None of the values below was calculated or measured; each is a machine-learned estimate of what the named method would yield. Some random noise has been added.

This section concerns the Zn_i defect with As at a site normally held by O as its nearest neighbour in Sc2O3, whose binding energy (drop in energy from two distant neutral defects to one neutral pair) in ML-predicted HSE06 is 3.2 eV.
The table lists the ML-predicted r2SCAN interface segregation energy for the WSi2/Si(001) interface with a single C atom replacing Si (remark: an idealized interface) as 0.5 eV.
For the first-neighbour pair formed by an extra W atom between lattice sites and a single Hf atom replacing Si in SiGe, the pair stabilization energy (energy saved by combining two neutral defects into a neutral complex) at the ML-predicted HSE06 level of theory is 0.6 eV.
In the case of an extra Pd atom between lattice sites at the boundary between Ge(001) and a film of ErGa3 (relaxed from COD 1525486) (remark: an idealized interface), the segregation energy (minimum dopant energy over interface sites minus its energy within the semiconductor) from ML-predicted r2SCAN is -2.76 eV.
With exchange and correlation described by ML-predicted HSE06, the neutral binding energy (referenced to the two isolated neutral defects, positive if pairing is favoured) for an interstitial Fe atom and one Li atom in place of a host Ge atom side by side in germanium is 1.8 eV.
ML-predicted HSE06 | one Br atom in place of a host S atom adjacent to substitutional Se on the S site in bulk 2H-WS2 | neutral-pair binding energy (positive when the pair is more stable than its separate neutral parts) | 0.5 eV
Result for Pt at an interstitial site sitting between the Yb (fcc) film and the Si(110) surface (remark: an idealized interface), ML-predicted r2SCAN level, segregation energy (energy change on moving the dopant from inside the semiconductor to its most stable interface site): -3.46 eV.
The interface segregation energy that ML-predicted r2SCAN assigns to one Pt atom in an interstitial position at the plane of contact between Ti and Ge(110) (remark: an idealized interface) is -3.3 eV.
The entry for Pt(111) on PbF2(111) (fluorite structure) with a sheet density of 5.0e14 Mg atoms per cm² where the two meet (remark: not checked against measurements) records the ML-predicted r2SCAN relaxed work of separation (impurity left on the energetically preferred surface) as 1.76 J/m2.
ML-predicted r2SCAN puts the interfacial dopant segregation energy for an interstitial Ru atom located at the Si(001)/Hf5Ga3 boundary (remark: an idealized interface) at -2.42 eV.
The relaxed work of separation (impurity left on the energetically preferred surface) that ML-predicted r2SCAN assigns to the Cu(001)/N-ended tungsten carbide-type TaN(10-12) interface with O at a coverage of 1/2 ML (remark: not checked against measurements) is about 1.1 J/m².
As for the C_i defect in the first coordination shell of a single Ag atom replacing Ga in zinc-blende GaP (remark: all defects neutral), the pair binding energy with ML-predicted HSE06 comes out at 1.1 eV.
ML-predicted HSE06 puts the pair binding energy (energy of the isolated neutral defects minus that of the neutral pair) for interstitial Zn as a nearest neighbour of the W-on-Si substitution in silicon at 1.47 eV.
